Machine-learning estimates, not calculations

β-Ga2O3 in C2/m, Si at a site normally held by O as a nearest neighbour of the Sn-on-Ga substitution; ML-predicted HSE06; binding energy for Si_O(0) + Sn_Ga(+1) → Si_O–Sn_Ga(+1) 0.23 eV
Nb in Im-3m, vacancy-mediated Ru diffusion, bcc, on Nb's site, paired with a vacancy of Nb; ML-estimated r2SCAN; migration barrier 1.52 eV
romarchite (SnO), Ti on Sn's site next to interstitial H; surrogate HSE06; binding energy of the neutral pair 0.13 eV
m-HfO2, niobium replacing a hafnium atom next to a cobalt atom at an interstitial site; surrogate HSE06; binding energy of the complex formed via Nb_Hf(-1) + Co_i(-1) → Nb_Hf–Co_i(-2) 0.26 eV
GaP in F-43m, Sn atom at an interstitial site [+2], zinc-blende; estimated r2SCAN; migration barrier 1.36 eV
diamond cubic Si in Fd-3m, interstitial Cr as a nearest neighbour of Te on the Si sublattice; surrogate HSE06 (remark: shallow levels aren't counted); +2/+1 charge-state transition energy above the VBM 0.47 eV
wurtzite ZnO, P on O's site next to Sn on Zn's site; ML-predicted HSE06; charge-conserving binding energy for P_O(0) + Sn_Zn(+2) → P_O–Sn_Zn(+2) 0.54 eV
rutile SnO2, Ga at a site normally held by Sn as a nearest neighbour of the B_Sn substitutional defect; ML-HSE06 (remark: shallow levels aren't counted); transition level above valence band (+1/0) 0.5 eV
tetragonal ZrO2, Hf_int in the +4 charge state; estimated r2SCAN; migration barrier 2.68 eV
3C-SiC, Cu substituting C and migrating via a C vacancy [-1]; ML-r2SCAN; migration barrier 5.29 eV
2H-MoS2 in P63/mmc, Cl on S's site next to K on Mo's site; estimated HSE06 (remark: shallow levels aren't counted); 0/-1 level, VBM-referenced 0.45 eV
hexagonal La2O3 in P-3m1, C at a La site paired with a Si atom occupying an O site; surrogate HSE06; defect-pair binding energy for C_La(-3) + Si_O(-2) → C_La–Si_O(-5) 2.19 eV
α-Al2O3, Zr replacing an Al atom paired with a Ni interstitial; estimated HSE06 (remark: shallow levels aren't counted); transition level below conduction band (0/-1) 1.16 eV
w-AlN, Sr in place of one Al atom beside substitutional Mn on the Al sublattice; surrogate HSE06 (remark: shallow levels aren't counted); transition level above valence band (+1/0) 1.22 eV
C in Fd-3m, N atom at an interstitial site beside Te replacing a C atom; ML-predicted HSE06; energy gain upon Te_C(0) + N_i(-1) → Te_C–N_i(-1) 1.52 eV
zinc-blende ZnSe in F-43m, As replacing a Se atom next to a Zn vacancy; surrogate HSE06; binding energy associated with As_Se(+1) + v_Zn(+1) → As_Se–v_Zn(+2) 1.79 eV
hafnon, HfSiO4, nearest-neighbour pair of one Sn atom in place of a host Si atom and a single Sc atom replacing Hf; estimated HSE06; binding energy (positive if they attract) (Sc_Hf(0) + Sn_Si(0) → Sc_Hf–Sn_Si(0)) 0.27 eV
BN in F-43m, Ga on B's site next to interstitial Fe; estimated HSE06 (remark: shallow levels aren't counted); +2/+1 thermodynamic level (from VBM) 1.46 eV
low quartz (SiO2), P-on-O substitution with a single C atom replacing O as its nearest neighbour; ML-estimated HSE06 (remark: shallow levels aren't counted); +2/+1 level below the conduction band minimum 6.36 eV
rhombohedral LaAlO3, Fe on Al's site next to interstitial K; estimated HSE06; binding energy at E_F = the conduction band's bottom 0.41 eV
zircon-type ZrSiO4, nearest-neighbour configuration of Mn at a site normally held by Si and a single Y atom replacing Si; ML-predicted HSE06 (remark: shallow levels aren't counted); location of ε(+2/+1) above the valence band edge 0.57 eV
alpha-quartz GeO2 in P3121, Ag on Ge's site next to Cu on Ge's site; ML-predicted HSE06; defect-pair binding energy for Ag_Ge(+1) + Cu_Ge(0) → Ag_Ge–Cu_Ge(+1) 1.62 eV
cubic GaAs, carbon on the arsenic site next to sodium substituting for gallium; ML-HSE06; binding energy (positive if they attract) (C_As(-1) + Na_Ga(0) + h⁺ → C_As–Na_Ga(0)) 0.5 eV
ZB InP, nearest-neighbour pair of the W_In substitutional defect and Cd on the In sublattice; estimated HSE06 (remark: shallow levels aren't counted); transition level above valence band (+2/+1) 0.64 eV